crystal & symmetry & system & theory & ionization energy [eV] \\
\hline
(100) CaGa2N2 surface & P21/c & from the bulk band edges & ML-hybrid DFT (HSE06) & 4.0 \\
KYSnBr6 & P-31c & (10-10) surface, from the bulk band edges & ML-hybrid DFT (HSE06) & 6.5 \\